Properties predicted by machine learning for real and hypothetical materials:

With ML-r2SCAN+rVV10 with HSE06 band edges, we obtain for KCl(110) (Fm-3m) deposited on AgCl(110) (Fm-3m) a valence offset (film less substrate) of -1.87 eV.
Calculations on MoS2(0001) (P63/mmc) deposited on LiF(100) (Fm-3m) with ML-r2SCAN+rVV10 with HSE06 band edges yield a valence offset (film less substrate) of 3.86 eV.
Calculations on Ga2AsP(100) (P-4m2) [zincblende (110)] deposited on NiF2(100) (P42/mnm) with ML-r2SCAN+rVV10 with HSE06 band edges yield a valence offset (film less substrate) of 3.33 eV.
Calculations on CaMoO4(001) (I41/a) deposited on InSiTe3(0001) (P-31m) with ML-r2SCAN+rVV10 with HSE06 band edges yield a valence offset (film less substrate) of -2.97 eV.
Calculations on SrNb2O6(010) (P21/c) deposited on PtO2(010) (Pnnm) with ML-r2SCAN+rVV10 with HSE06 band edges yield a valence offset (film less substrate) of -1.36 eV.
Calculations on Xe(110) (Fm-3m) deposited on InGaAs2(001) (P-4m2) [zincblende (100)] with ML-r2SCAN+rVV10 with HSE06 band edges yield a valence offset (film less substrate) of -3.65 eV.
With ML-r2SCAN+rVV10 with HSE06 band edges, we obtain for BaSiF6(11-20) (R-3m) deposited on Mg2V2O7(010) (P-1) a valence offset (film less substrate) of -2.19 eV.
Calculations on K3OI(100) (Pm-3m) deposited on BN(0001) (P63/mmc), lattice match 2 with ML-r2SCAN+rVV10 with HSE06 band edges yield a valence offset (film less substrate) of 2.82 eV.
Calculations on CaGeN2(110) (I-42d) deposited on Sr2NI(0001) (R-3m) with ML-r2SCAN+rVV10 with HSE06 band edges yield a valence offset (film less substrate) of 1.16 eV.
Calculations on GaAs(110) (F-43m) deposited on AlInP2(112) (P-4m2) [zincblende (110)] with ML-r2SCAN+rVV10 with HSE06 band edges yield a valence offset (film less substrate) of 0.70 eV.
With ML-r2SCAN+rVV10 with HSE06 band edges, we obtain for GaP(111)B (F-43m) deposited on P2O5(100) (Pnma) a valence offset (film less substrate) of 6.06 eV.
Calculations on P63mc PbI2(0001) [4H polytype] on Pca21 PtGeSe(010) with ML-r2SCAN+rVV10 with HSE06 band edges yield a valence offset (film less substrate) of -1.01 eV.
With ML-r2SCAN+rVV10 with HSE06 band edges, we obtain for SrZrO3(010) (Pnma) deposited on Zn2PN3(100) (Cmc21) a valence offset (film less substrate) of -1.19 eV.
Calculations on SnO2(100) (P42/mnm) deposited on RbYS2(0001) (R-3m), lattice match 2 with ML-r2SCAN+rVV10 with HSE06 band edges yield a valence offset (film less substrate) of -3.02 eV.
With ML-r2SCAN+rVV10 with HSE06 band edges, we obtain for Fm-3m Xe(100) on P43212 ZnP2(001) a valence offset (film less substrate) of -3.13 eV.
With ML-r2SCAN+rVV10 with HSE06 band edges, we obtain for CaCd2P2(0001) (P-3m1) deposited on BaSnO3(100) (Pm-3m) a valence offset (film less substrate) of 2.30 eV.
Calculations on Fddd SrN6(113) on P63/mmc Al5C3N(0001) with ML-r2SCAN+rVV10 with HSE06 band edges yield a valence offset (film less substrate) of -2.26 eV.
With ML-r2SCAN+rVV10 with HSE06 band edges, we obtain for I-42d CuInSe2(101) on Fm-3m YN(100) a valence offset (film less substrate) of -0.22 eV.
With ML-r2SCAN+rVV10 with HSE06 band edges, we obtain for Li2Se(110) (Fm-3m) deposited on Sr2In2O5(100) (Ima2) a valence offset (film less substrate) of -0.12 eV.
With ML-r2SCAN+rVV10 with HSE06 band edges, we obtain for GeS(100) (Pnma) deposited on LiRhO2(10-14) (R-3m) a valence offset (film less substrate) of 0.41 eV.
Calculations on La2O2S(01-11) (P-3m1) deposited on BaSnO3(100) (Pm-3m), lattice match 3 with ML-r2SCAN+rVV10 with HSE06 band edges yield a valence offset (film less substrate) of 1.10 eV.
Calculations on CdSnP2(101) (I-42d) deposited on AlP(100) (F-43m) with ML-r2SCAN+rVV10 with HSE06 band edges yield a valence offset (film less substrate) of 0.68 eV.
With ML-r2SCAN+rVV10 with HSE06 band edges, we obtain for La2O2S(01-11) (P-3m1) deposited on ScAlN2(010) (Pmc21) [wurtzite (10-10)] a valence offset (film less substrate) of -0.98 eV.
With ML-r2SCAN+rVV10 with HSE06 band edges, we obtain for ZnS(100) (F-43m) deposited on Si3N4(10-10) (P31c) a valence offset (film less substrate) of 0.41 eV.
With ML-r2SCAN+rVV10 with HSE06 band edges, we obtain for Fm-3m Li3Sb(110) on Pmc21 InGaN2(100) [wurtzite (11-20)] a valence offset (film less substrate) of 1.49 eV.
With ML-r2SCAN+rVV10 with HSE06 band edges, we obtain for ZrO2(100) (P42/nmc) deposited on Ag2ZnSnS4(001) (I-42m) a valence offset (film less substrate) of -2.16 eV.
Calculations on F-43m SiGe(110) on P42/mnm ZnF2(101) with ML-r2SCAN+rVV10 with HSE06 band edges yield a valence offset (film less substrate) of 4.96 eV.
Calculations on Cs2ZrCl6(110) (Fm-3m) deposited on Al2O3(0001) (R-3c) with ML-r2SCAN+rVV10 with HSE06 band edges yield a valence offset (film less substrate) of -0.77 eV.
With ML-r2SCAN+rVV10 with HSE06 band edges, we obtain for PtP2(110) (Pa-3) deposited on BaSnO3(110) (Pm-3m) a valence offset (film less substrate) of 2.21 eV.
Calculations on KYS2(10-11) (R-3m) deposited on BN(110) (F-43m) with ML-r2SCAN+rVV10 with HSE06 band edges yield a valence offset (film less substrate) of 1.46 eV.
With ML-r2SCAN+rVV10 with HSE06 band edges, we obtain for BeO(10-10) (P63mc) deposited on ScTaO4(010) (P2/c) a valence offset (film less substrate) of 0.32 eV.
With ML-r2SCAN+rVV10 with HSE06 band edges, we obtain for As2Te3(201) (C2/m) deposited on Cs2S(001) (Pnma) a valence offset (film less substrate) of -0.02 eV.